formula; symmetry; theory; second-order elastic constant C11 [GPa]
VTi5Y4; No. 123; ML-r²SCAN; 107